{"formula": "Ca2LaNbO6", "sg": "No. 7", "case": "Cl-on-O substitution", "xc": "ML-HSE06", "remark": "further charges may be stable", "(+/0) level relative to the valence band maximum [eV]": 4.30}
{"formula": "DyHoS3", "sg": "Pnma", "case": "(101) surface", "xc": "ML-r²SCAN", "surface energy σ [J m-2]": 0.77}
{"formula": "HfTiS6", "sg": "No. 2", "case": "Hf-on-S antisite defect", "xc": "ML-r2SCAN with HSE06 band edges", "remark": "further charges may be stable", "(0/−) level relative to the valence band maximum [eV]": 1.28}
{"formula": "melt-quenched amorphous Se0.51Al0.18Sb0.16Te0.15", "xc": "ML-r2SCAN+rVV10", "remark": "a learned potential made the glass", "Young's modulus [GPa]": 23.7}
{"formula": "BaMg5Se6", "sg": "Cc", "case": "(010) surface", "xc": "ML-r2SCAN+rVV10", "surface energy σ [J m-2]": 0.55}
{"formula": "melt-quenched amorphous Ti0.81Al0.19O1.91", "xc": "ML-r2SCAN+rVV10", "remark": "a learned potential made the glass", "formation energy [eV/atom]": -3.29}
{"formula": "BaPd2S4", "sg": "No. 11", "case": "F-on-S substitution", "xc": "ML-r2SCAN with HSE06 band edges", "remark": "further charges may be stable", "(+/0) level relative to the valence band maximum [eV]": 0.40}
{"formula": "YTaO4", "sg": "C2/c", "case": "W on Ta's site, in the growth that favours it most", "xc": "ML-r2SCAN with HSE06 band edges", "remark": "further charges may be stable", "formation energy (E_F = E_g/2) [eV]": -0.43}
{"formula": "melt-quenched amorphous Zr0.55Si0.39Ta0.06O2.03", "xc": "ML-r²SCAN", "remark": "a learned potential made the glass", "static dielectric constant": 13.0}
{"formula": "Nb12ZnGeIr6Pt3", "sg": "No. 6", "xc": "ML-r²SCAN", "formation energy [eV/atom]": -0.57}
{"formula": "TiN(001) on CeO2(111) (fluorite structure)", "xc": "ML-r2SCAN+rVV10 with HSE06 band edges", "n-type barrier height [eV]": 0.72}
{"formula": "lanthanum scandate (LaScO3)", "sg": "No. 74", "xc": "ML-r2SCAN+rVV10", "formation energy [eV/atom]": -3.88}
{"formula": "melt-quenched amorphous Ti0.79La0.15Hf0.06O1.93", "xc": "ML-r2SCAN with HSE06's shift", "remark": "a learned potential made the glass; this method failed a lab check", "estimated Tauc gap [eV]": 4.14}
{"formula": "SrNbO3", "sg": "No. 62", "case": "(210) surface plane", "xc": "ML-r²SCAN", "surface energy σ [J m-2]": 1.39}
{"formula": "BaMg2P2(10-11)/hexagonal MoTe2(0001) heterojunction", "xc": "ML-r2SCAN+rVV10 with HSE06 band edges", "valence band discontinuity ΔE_v (positive if higher in BaMg2P2) [eV]": 0.62}
{"formula": "amorphous Al40Cu27Lu24Hf9 oxide", "xc": "ML-r2SCAN+rVV10", "remark": "a learned potential made the glass", "mass density [g/cm³]": 6.29}
{"formula": "Zr6NiGe2", "sg": "No. 189", "xc": "ML-r²SCAN", "mean linear CTE at 300 K [ppm/K]": 8.8}
{"formula": "iron chromite (FeCr2O4)", "sg": "No. 141", "xc": "ML-HSE06, on the structure from r2SCAN+U", "high-frequency relative permittivity": 4.83}
{"formula": "1L-WSSe (Se side down) on a TaN(110) electrode", "xc": "ML-r2SCAN+rVV10 with HSE06 band edges", "remark": "this method failed a lab check", "n-type barrier height [eV]": 0.63}
{"formula": "CaAg on Ge(001)", "xc": "ML-r2SCAN with HSE06 band edges", "remark": "this method failed a lab check", "n-type barrier height [eV]": 0.26}
{"formula": "Li18H14FNO3S", "sg": "No. 2", "xc": "ML-r2SCAN+rVV10", "electron effective mass [m_e]": 0.86}
{"formula": "Ca5Sn2As6", "sg": "No. 55", "case": "Mg-on-Ca substitution, growth conditions giving the lowest defect formation energy", "xc": "ML-r2SCAN+rVV10 with HSE06 band edges", "remark": "further charges may be stable", "formation energy (E_F = E_g/2) [eV]": 0.36}
{"formula": "MgZn2BeSe4", "sg": "No. 121", "xc": "ML-r2SCAN+rVV10", "B_0 [GPa]": 66}
{"formula": "Ti3V8Pd6", "sg": "No. 123", "xc": "ML-r²SCAN", "Drude plasma energy ħΩ_p [eV]": 2.62}
{"formula": "BaCrS2F", "sg": "No. 2", "case": "(011) surface plane", "xc": "ML-r2SCAN+rVV10", "surface energy σ [J m-2]": 0.66}
{"formula": "In0.25Ga0.75Sb/In0.8125Al0.1875As on AlSb(001)", "xc": "ML-HSE06 + spin-orbit coupling", "remark": "this method failed a lab check", "conduction band discontinuity ΔE_c (positive if higher in In0.8125Al0.1875As) [eV]": -0.52}
{"formula": "Mg2PaP3", "sg": "C2/m", "xc": "ML-r²SCAN", "B_0 [GPa]": 80}
{"formula": "NaNiNb4O8", "sg": "No. 216", "case": "neutral O vacancy defect, oxygen-rich environment", "xc": "ML-r²SCAN", "energy of formation [eV]": 5.18}
{"formula": "ZrHf4C5", "sg": "No. 51", "xc": "ML-r²SCAN", "estimated band gap E_g [eV]": 0.00}
{"formula": "crystalline Ta3In in contact with amorphous ZrO2", "xc": "ML-r²SCAN", "remark": "a learned potential made the glass", "unrelaxed W_sep [J m-2]": 3.04}
{"formula": "AgPSe2", "sg": "No. 166", "case": "(11-23) surface plane", "xc": "ML-r²SCAN", "E_ads of OOH (r2SCAN) [eV]": 3.80}
{"formula": "melt-quenched amorphous Si0.61In0.28Ca0.11O1.75", "xc": "ML-r²SCAN", "remark": "a learned potential made the glass", "static dielectric constant": 7.6}